Values estimated by a neural network (not simulated directly).

ML-r2SCAN+rVV10 with HSE06 band edges run on Pd(001)/SnO2(100) finished: electron injection barrier = 0.02 eV
ML-r2SCAN+rVV10 with HSE06 band edges run on Mo(110)/LiYF4(101) finished: electron injection barrier = 3.72 eV